These calculated values have been blurred a little, so none is exact

[approximate HSE06] monoclinic HfO2, C on O's site next to C on O's site (remark: a level of C_O–C_O may be missing): 0/-1 level, VBM-referenced = 4.25 eV